Output of a DFT surrogate (not calculations):

With ML-r²SCAN, we obtain for Zr₅InS₈ (#12) an Im ε_inter at ħω = 1.25 eV of 12.3.

With ML-r²SCAN+rVV10, we obtain for Rh(111) in contact with VC(001) (rock salt type) (remark: this method failed a lab check) a work of adhesion (capped at twice the metal surface energy) of 3.63 J m⁻².

Calculations on CuAgPSe₄ (#82) with ML-r²SCAN+rVV10 yield an Im ε_inter at ħω = 1.25 eV of 2.62.

Calculations on Rh₂Ir₃Sc₅S₁₅ (#5) with ML-r²SCAN+rVV10 yield an effective electron mass in the c direction of 1.26 m0.

With ML-r²SCAN+rVV10, we obtain for SrCl₂ (#62) (absolute temperature 300 K) a phonon thermal diffusivity Dph of 0.94 mm²/s.

With ML-r²SCAN, we obtain for AlAg₄Mg₅ (#123) a product of resistivity and mean free path of 11.4 ×10⁻¹⁶ Ω m².

With ML-r²SCAN, we obtain for amorphous B₇₀P₁₅Zn₁₅ (remark: a learned potential made the glass) a mean coordination number (MCN) of 7.7.

Calculations on Al₄CoSc₂Ge₂ (#139) with ML-r²SCAN yield a shear-wave speed cs of 4.02 km s⁻¹.

Calculations on FrCs2H3 (P-3m1) with ML-r²SCAN+rVV10 yield a hole DOS effective mass of 0.91 m0.

Calculations on Ir₆Sr₅O₁₈ (#204) with ML-r²SCAN yield an optical reflectivity R at 550 nm of 15.2 %.

With ML-r²SCAN, we obtain for Rh₃Ru₂AlTa₈Sc₄ (#8) a spectral width of the hyperbolic regime of 0.000 eV.

Calculations on Ba4OH11 (P1) with ML-r²SCAN+U and HSE06 yield an electronic part of the polarisability (αel) of 28.7 Å³ per formula unit.